crystal; theory; remark; Young's modulus [GPa]
Ni-Hf-Zr metallic glass (33 at.% Hf and 23 at.% Zr, balance Ni); ML-r2SCAN; "a learned potential made the glass; the modulus is about 15% above a fully relaxed glass's"; 89
amorphous gallium silicon indium tin oxide (Ga₀.₃₆Si₀.₂₉In₀.₁₉Sn₀.₁₆O₁.₇₂₅); ML-r2SCAN+rVV10; a learned potential made the glass; 96
amorphous indium tungsten niobium oxide (In₀.₅₆W₀.₂₃Nb₀.₂₁O₂.₀₅₅); ML-r2SCAN+rVV10; a learned potential made the glass; 77
amorphous Si91Zr9 oxynitride with 8% N; ML-r2SCAN+rVV10; a learned potential made the glass; 78
a-H-Sr-C-W (21 at.% Sr, 17 at.% C and 10 at.% W, balance H, mass density 2.296 g cm⁻³); ML-r2SCAN+rVV10; a learned potential made the glass; 85
amorphous Hf90Al10 oxynitride with 57% N; ML-r2SCAN+rVV10; a learned potential made the glass; 169
a-SiHfAlON (15.3 at.% Si, 10.6 at.% Hf, 10.6 at.% Al, 55.3 at.% O and 8.3 at.% N); ML-r2SCAN+rVV10; a learned potential made the glass; 120
amorphous silicon yttrium phosphorus oxide (Si₀.₆₁Y₀.₂₈P₀.₁₁O₁.₉₁₅); ML-r2SCAN+rVV10; a learned potential made the glass; 73
amorphous Mg63Ba24Si11Sr2 oxynitride with 12% N; ML-r2SCAN+rVV10; a learned potential made the glass; 83
a-Se-Pb-S-Zr (35 at.% Pb, 15 at.% S and 14 at.% Zr, balance Se); ML-r2SCAN+rVV10; a learned potential made the glass; 29.1
amorphous Ta55Mo25B8Ni12; ML-r2SCAN; "a learned potential made the glass; the modulus is about 15% above a fully relaxed glass's"; 163
amorphous Ba85Al15 oxynitride with 20% N; ML-r2SCAN+rVV10; a learned potential made the glass; 40.5